Estimates, from a fitted model

Columns: ML-estimated lattice thermal conductivity κ_L [W m⁻¹ K⁻¹]; ML-estimated formation enthalpy [eV per atom]; ML-estimated melting temperature [K]
Y(FeSb$_3$)$_4$, 1.36 -0.21 1187
NiBiSeO, 1.95 -0.72 1123
Cmcm Rb2Cd5Sb4, 0.55 -0.31 884
SmZn$_2$As$_2$, 3.53 -0.78 1552
Cu$_{0.55}$Ag$_{0.45}$InTe$_2$, 2.04 -0.31 1013
Na$_3$Ga$_5$Te$_6$Se$_3$, 0.94 -0.73 918
SrSn$_2$P$_2$, 3.83 -0.61 1267
MgAgP, 1.78 -0.42 1377